monoclinic Y2HfO5 (C2/c, No. 15), neutral missing oxygen atom (VO), O-rich limit by ML-r²SCAN → defect formation energy 6.79 eV
PtCoO2(0001)/InGa3N4(010) [wurtzite (11-20)] interface by ML-r2SCAN+rVV10 (remark: this method failed a lab check) → work per unit area to separate the interface into two free surfaces 3.74 J/m²
triclinic C16H18Cl2N2OZn(001) (P-1, No. 2), from the bulk band edges by ML-HSE06 → ionisation energy 6.55 eV
triclinic Ca3Zr6Cr2Pt33Rh24 (P-1, No. 2) by ML-r²SCAN → plasma frequency 2.67 eV
tetragonal In5Sn2(112) (P4/mmm, No. 123) by ML-r²SCAN → r²SCAN ΔE_ads(H) 0.43 eV
Ru in Al at 650 K by ML-r²SCAN → free energy of grain boundary segregation -0.48 eV
orthorhombic Li2Nb3O3 (Pmma, No. 51) by ML-r²SCAN → shear modulus 104 GPa
monoclinic BiLuSiO5(011) (P2_1/c, No. 14) by ML-r²SCAN → surface energy 0.94 J/m²
amorphous SiO2/HfO2 gate stack with 50% V–50% Sc oxide dipole layer by ML-r²SCAN (remark: a learned potential made the glass; this method failed a lab check; the HfO2 is largely crystalline) → Vth shift -0.156 V
monoclinic CrB3 (C2/c, No. 15), neutral missing chromium atom (VCr), Cr-rich limit by ML-r²SCAN → defect formation energy 3.57 eV
orthorhombic TmAmO3 (Pnma, No. 62) by ML-r2SCAN+U → incompressibility 158 GPa
Cd(0001)–KCl(001) (rock salt structure) interface by ML-r2SCAN+rVV10 (remark: this method failed a lab check) → reversible work per unit area to separate the interface into two free surfaces 0.27 J/m²
triclinic Na7Al2Sb5Te14 (P-1, No. 2) by ML-G0W0 with spin-orbit coupling → predicted band-gap energy 1.50 eV
hexagonal AuMnZn9 (P6_3/mmc, No. 194) by ML-r²SCAN → shear modulus 37.4 GPa
monoclinic CoMgRh (C2/m, No. 12) by ML-r²SCAN → shear modulus 62 GPa
rhombohedral RaSrPo2 (R-3m, No. 166) by ML-r2SCAN+rVV10 → hole effective mass 0.64 m_0